Machine-learning estimates, not calculations

Task: estimate the ML-estimated HSE06 result for O on the Si site paired with a Si vacancy in the +1 charge state in SiC (4H).
Answer: kinetic barrier to long-range diffusion 7.53 eV